Estimates, from a fitted model

For each compound: ML-estimated fundamental band gap [eV]; ML-estimated static permittivity
Pr2Si1.25Al0.5O3.5N4.75 = 3.94 12
Mn2.99Fe0.01Sb2O8 = 2.58 14
CsAg5P2S8 = 2.61 9
Ba3B4S9 = 3.42 10
Cd0.2Mg0.8Te = 2.78 8.0
Zn0.8Ba0.2Se = 2.56 11
LiTbCdTe3 = 1.56 15
Fe2SiTe4 = 0.45 18
TlBi0.92As0.08P2S6 = 1.86 25
Cs2Be3Te4 = 2.95 8
Ba2K0.6Cu1.4SnS5 = 1.70 12
LuSeCl0.71Br0.29 = 3.04 11
Ba0.8Ca0.2F2 = 10.29 8
Zn0.1Cd0.9Se = 1.78 10
Pb4Cd3Li14O18 = 2.60 12
Cs2AgBi0.93Sb0.07Br6 (Fm-3m) = 2.13 13
In0.25B0.75P = 1.88 11
ZnLaHSeO2 = 3.05 15
Zn0.5Cd0.5GeAs2 = 0.86 15
Y8Sn5Tl4Se24 (C2/m) = 1.30 20
Ti0.1Sn0.9O2 = 3.91 16
Zn0.6Cd2.4In2S6 = 2.69 12
HfCuSrSe4 = 1.19 20
Ag2Zn0.8Hg0.2SiTe4 = 1.34 11
Cs0.02Ag0.98Cl = 3.28 10
Cs2NaPrBr6 = 5.24 8
Sb2Se1.36S1.64 = 1.40 80
Y2SeO6 = 4.83 12
InBa4KAs4Se12 = 1.69 15
SmYbO3 (Cmcm) = 4.15 22
Cd3Al3Sr9Sb9As2 = 0.88 17
MgErKTe3 = 2.15 12